# Machine-learning estimates

With ML-r2SCAN + SOC, we obtain for Ba4SrF10 (space group #87) a coefficient α of the SOC-induced valence-band spin splitting of 0.000 eV Å. Calculations on Sb2ScRhO6 (space group #14) with ML-r2SCAN + SOC yield a coefficient α of the SOC-induced valence-band spin splitting of 0.000 eV Å. With ML-r2SCAN + SOC, we obtain for K2NaIrCl6 (space group #148) a coefficient α of the SOC-induced valence-band spin splitting of 0.000 eV Å. Calculations on Cd2PF (space group Pmmn) with ML-r2SCAN + SOC yield a coefficient α of the SOC-induced valence-band spin splitting of 0.000 eV Å. With ML-r2SCAN + SOC, we obtain for Cs3Sc3TiO8 (space group #166) a coefficient α of the SOC-induced valence-band spin splitting of 0.000 eV Å. With ML-r2SCAN + SOC, we obtain for Li2Pb(TeO3)2 (space group #166) a coefficient α of the SOC-induced valence-band spin splitting of 0.000 eV Å. Calculations on Rb6HgF8 (space group #143) with ML-r2SCAN + SOC yield a coefficient α of the SOC-induced valence-band spin splitting of 0.074 eV Å. With ML-r2SCAN + SOC, we obtain for BaCaMgTe3 (space group Cmcm) a coefficient α of the SOC-induced valence-band spin splitting of 0.000 eV Å. Calculations on PbC4O4 (space group Fdd2) with ML-r2SCAN + SOC yield a coefficient α of the SOC-induced valence-band spin splitting of 0.081 eV Å. Calculations on C24H16Cl4Cu2FeN8 (space group P-1) with ML-r2SCAN + SOC yield a coefficient α of the SOC-induced valence-band spin splitting of 0.000 eV Å. Calculations on Rb3Ga3ClF11 (space group #5) with ML-r2SCAN + SOC yield a coefficient α of the SOC-induced valence-band spin splitting of 0.067 eV Å. With ML-r2SCAN + SOC, we obtain for Li3GeSb3Te7 (space group P3m1) a coefficient α of the SOC-induced valence-band spin splitting of 0.692 eV Å. With ML-r2SCAN + SOC, we obtain for CsHf2Br9 (space group P2/c) a coefficient α of the SOC-induced valence-band spin splitting of 0.000 eV Å. With ML-r2SCAN + SOC, we obtain for Ni2CuRhF6 (space group #14) a coefficient α of the SOC-induced valence-band spin splitting of 0.000 eV Å. Calculations on Mg6CaZnO8 (space group #123) with ML-r2SCAN + SOC yield a coefficient α of the SOC-induced valence-band spin splitting of 0.000 eV Å. With ML-r2SCAN + SOC, we obtain for Sr8Bi12O25 (space group #25) a coefficient α of the SOC-induced valence-band spin splitting of 0.157 eV Å. Calculations on ZnCs2F4 (space group C2/c) with ML-r2SCAN + SOC yield a coefficient α of the SOC-induced valence-band spin splitting of 0.000 eV Å. Calculations on SrZn3AgPtF13 (space group P-1) with ML-r2SCAN + SOC yield a coefficient α of the SOC-induced valence-band spin splitting of 0.000 eV Å. Calculations on HgAlCl4 (space group #5) with ML-r2SCAN + SOC yield a coefficient α of the SOC-induced valence-band spin splitting of 0.111 eV Å. Calculations on RbTl2Ga3F12 (space group #166) with ML-r2SCAN + SOC yield a coefficient α of the SOC-induced valence-band spin splitting of 0.000 eV Å. Calculations on LaCu3Te3 (space group #81) with ML-r2SCAN + SOC yield a coefficient α of the SOC-induced valence-band spin splitting of 0.141 eV Å. With ML-r2SCAN + SOC, we obtain for K5AtH4 (space group C2/m) a coefficient α of the SOC-induced valence-band spin splitting of 0.000 eV Å. With ML-r2SCAN + SOC, we obtain for K6US6 (space group #166) a coefficient α of the SOC-induced valence-band spin splitting of 0.000 eV Å. Calculations on Li(SnH2)3(PH6) (space group #4) with ML-r2SCAN + SOC yield a coefficient α of the SOC-induced valence-band spin splitting of 0.111 eV Å. With ML-r2SCAN + SOC, we obtain for Li4CO4 (space group #2) a coefficient α of the SOC-induced valence-band spin splitting of 0.000 eV Å. Calculations on manganese metastannate (MnSnO3) (space group #87) with ML-r2SCAN + SOC yield a coefficient α of the SOC-induced valence-band spin splitting of 0.000 eV Å. With ML-r2SCAN + SOC, we obtain for Na6Li3Al3As4P2 (space group #72) a coefficient α of the SOC-induced valence-band spin splitting of 0.000 eV Å. With ML-r2SCAN + SOC, we obtain for Cs2LiSb (space group Cmcm) a coefficient α of the SOC-induced valence-band spin splitting of 0.000 eV Å. Calculations on GeZrO3 (space group #99) with ML-r2SCAN + SOC yield a coefficient α of the SOC-induced valence-band spin splitting of 0.109 eV Å. Calculations on K2O (space group Fm-3m) with ML-r2SCAN + SOC yield a coefficient α of the SOC-induced valence-band spin splitting of 0.000 eV Å. Calculations on C7H6AsTeO2 (space group P21/c) with ML-r2SCAN + SOC yield a coefficient α of the SOC-induced valence-band spin splitting of 0.000 eV Å. Calculations on Na4RaAs2 (space group R-3m) with ML-r2SCAN + SOC yield a coefficient α of the SOC-induced valence-band spin splitting of 0.000 eV Å.